Learned estimates of DFT results for possibly hypothetical materials (not first-principles results):

melt-quenched amorphous (P₂O₅)₀.₃₇(ZrO₂)₀.₅₀₇(GeO₂)₀.₁₂₃ by ML-r2SCAN+rVV10 (remark: a learned potential made the glass) -> ΔEf -2.83 eV atom⁻¹
melt-quenched amorphous (SiO₂)₀.₈₁₇(P₂O₅)₀.₁₈₃ by ML-r2SCAN+rVV10 (remark: a learned potential made the glass) -> ΔEf -2.72 eV atom⁻¹
melt-quenched amorphous Ca₆₇P₂₃N₁₀ by ML-DFT-r2SCAN (remark: a learned potential made the glass) -> ΔEf -0.77 eV atom⁻¹
amorphous Te49Ge29Ga22 oxide by ML-r2SCAN+rVV10 (remark: a learned potential made the glass) -> ΔEf -1.46 eV atom⁻¹
a-Fe₅₉W₂₆Ta₁₅ by ML-DFT-r2SCAN (remark: a learned potential made the glass) -> ΔEf 0.27 eV atom⁻¹
melt-quenched amorphous (ZrO₂)₀.₄₃₄(TiO₂)₀.₄₂₃(Nb₂O₅)₀.₁₄₃ by ML-r2SCAN+rVV10 (remark: a learned potential made the glass) -> ΔEf -3.31 eV atom⁻¹
amorphous Al59Ta27Si14 oxide by ML-r2SCAN+rVV10 (remark: a learned potential made the glass) -> ΔEf -3.10 eV atom⁻¹
amorphous As4Se85Te11 by ML-r2SCAN+rVV10 (remark: a learned potential made the glass) -> ΔEf 0.10 eV atom⁻¹
melt-quenched amorphous (Ta₂O₅)₀.₆₇₆(La₂O₃)₀.₁₇₆(GeO₂)₀.₁₄₈ by ML-r2SCAN+rVV10 (remark: a learned potential made the glass) -> ΔEf -3.09 eV atom⁻¹
amorphous Si41Al35Ca24 oxynitride with 32% N by ML-r2SCAN+rVV10 (remark: a learned potential made the glass) -> ΔEf -2.54 eV atom⁻¹
amorphous Hf78Ti15Si7 oxide by ML-r2SCAN+rVV10 (remark: a learned potential made the glass) -> ΔEf -3.62 eV atom⁻¹
amorphous Si46Y43Al11 oxide by ML-r2SCAN+rVV10 (remark: a learned potential made the glass) -> ΔEf -3.40 eV atom⁻¹
amorphous Ti78Hf17Y5 oxide by ML-r2SCAN+rVV10 (remark: a learned potential made the glass) -> ΔEf -3.42 eV atom⁻¹
melt-quenched amorphous Si₉₀N₁₀ (mass density 2.336 g cm⁻³) by ML-r2SCAN+rVV10 (remark: a learned potential made the glass) -> ΔEf 0.10 eV atom⁻¹
melt-quenched amorphous (Sc₂O₃)₀.₅₆₂(MgO)₀.₂₃₄(BaO)₀.₂₀₃ by ML-r2SCAN+rVV10 (remark: a learned potential made the glass) -> ΔEf -3.57 eV atom⁻¹
melt-quenched amorphous Ge₃₀As₆₁Sb₉ by ML-r2SCAN+rVV10 (remark: a learned potential made the glass) -> ΔEf 0.08 eV atom⁻¹